{"compound": "cubic NbO(100) on top of tetragonal HgCdTe2(001) [zincblende (100)]", "method": "ML-r2SCAN+rVV10", "remark": "this method failed a lab check", "separation work [J/m²]": 1.92}
{"compound": "Pbca HfO2(011) on I4/mmm TiGa3(101)", "method": "ML-r2SCAN+rVV10", "remark": "this method failed a lab check", "separation work [J/m²]": 1.76}
{"compound": "marcasite-type CuSe2(101) on top of cubic CeO2(110)", "method": "ML-r2SCAN+rVV10", "remark": "this method failed a lab check", "separation work [J/m²]": 0.50}
{"compound": "cubic CaSe(100) on top of tetragonal NbP(101)", "method": "ML-r2SCAN+rVV10", "remark": "this method failed a lab check", "separation work [J/m²]": 0.94}
{"compound": "Pm-3m MgAg(110) on I4/mmm Pt2Si(101)", "method": "ML-r2SCAN+rVV10", "remark": "this method failed a lab check", "separation work [J/m²]": 2.51}
{"compound": "I4/mmm SrGa4(101) on P42/nmc ZrO2(001)", "method": "ML-r2SCAN+rVV10", "remark": "this method failed a lab check", "separation work [J/m²]": 0.90}
{"compound": "Pnnm CuSe2(001) on P-6c2 BaTiSi3O9(0001)", "method": "ML-r2SCAN+rVV10", "remark": "this method failed a lab check", "separation work [J/m²]": 0.78}
{"compound": "rhombohedral AlF3(0001) on top of triclinic HfZrO4(101) [baddeleyite (-101)]", "method": "ML-r2SCAN+rVV10", "remark": "this method failed a lab check", "separation work [J/m²]": 1.77}
{"compound": "fcc Rh(111) on top of cubic SiGe(110)", "method": "ML-r2SCAN+rVV10", "remark": "this method failed a lab check", "separation work [J/m²]": 4.12}
{"compound": "cubic ScS(100) on top of cubic K2Se(111)", "method": "ML-r2SCAN+rVV10", "remark": "this method failed a lab check", "separation work [J/m²]": 0.25}
{"compound": "cubic LaZn(111) on top of rhombohedral B6P(10-11)", "method": "ML-r2SCAN+rVV10", "remark": "this method failed a lab check", "separation work [J/m²]": 3.23}
{"compound": "P-6m2 NbN(10-11) on I41/a CaZnF4(001)", "method": "ML-r2SCAN+rVV10", "remark": "this method failed a lab check", "separation work [J/m²]": 2.14}